Rough figures, taken from calculations and perturbed at random

As occupying one Si site adjacent to Si substituting for C in 4H-SiC was studied in approximate HSE06 (remark: As_Si–Si_C(+1) can rearrange into a lower defect; As_Si–Si_C can rearrange into a lower defect), where its binding energy of the pair in charge state +1 equals 0.73 eV.